Machine-learning estimates, not calculations

| formula | case | functional | remark | E(0/+) - E_VBM [eV] |
|---|---|---|---|---|
| monoclinic hafnium oxide | Na substitutional on Hf adjacent to a Ta substitutional on Hf (Na_Hf–Ta_Hf) | ML-estimated HSE06 | shallow levels aren't counted | 0.67 |